Estimated by a model fitted to DFT

| Compound | Theory | Remark | Result |
|---|---|---|---|
| Ni3Sn4(001) [C2/m]/Zr(10-11) [P63/mmc] interface | ML-estimated r²SCAN+rVV10 | - | work of separation per unit area 3.35 J/m^2 |
| LaZn(110) [Pm-3m]/SrWO4(001) [I41/a] interface | ML-estimated r²SCAN+rVV10 | this method failed a lab check: work of separation | work of separation per unit area 0.95 J/m^2 |
| Na(110) on Ti-ended Ti2GaC(0001) (211 MAX structure) | ML-estimated r²SCAN+rVV10 | this method has passed no lab check, and failed one on pairs that react | interface separation energy 1.39 J/m^2 |
| Sn(110) [I41/amd]/Li3P(0001) [P63/mmc] interface | ML-estimated r²SCAN+rVV10 | this method failed a lab check: work of separation | work of separation per unit area 0.73 J/m^2 |
| ZnO(10-10) [P63mc]/BaSnO3(100) [Pm-3m] interface | ML-estimated r²SCAN+rVV10 | - | work of separation per unit area 1.45 J/m^2 |
| Cu3Au(111) in contact with NiSi2(111) (fluorite type) | ML-estimated r²SCAN+rVV10 | this method has passed no lab check, and failed one on pairs that react | interface separation energy 2.59 J/m^2 |
| Os(0001) [P63/mmc]/PdCoO2(01-12) [R-3m] interface | ML-estimated r²SCAN+rVV10 | - | work of separation per unit area 3.07 J/m^2 |
| Fe3Al(110) [Fm-3m]/MgRh2O4(110) [Fd-3m] interface | ML-estimated r²SCAN+rVV10 | this method failed a lab check: work of separation | work of separation per unit area 3.57 J/m^2 |
| BaAg5(0001) [P6/mmm]/ScSb(100) [Fm-3m] interface | ML-estimated r²SCAN+rVV10 | - | work of separation per unit area 1.3 J/m^2 |
| TaAs2(20-1) [C2/m]/LiI(100) [Fm-3m] interface | ML-estimated r²SCAN+rVV10 | this method failed a lab check: work of separation | work of separation per unit area 0.31 J/m^2 |
| IrO2(100) [P42/mnm]/NbN(100) [Fm-3m] interface | ML-estimated r²SCAN+rVV10 | - | work of separation per unit area 3.78 J/m^2 |
| Ti3SiC2(10-12) [P63/mmc]/NbRu(101) [P4/mmm] interface | ML-estimated r²SCAN+rVV10 | - | work of separation per unit area 4.18 J/m^2 |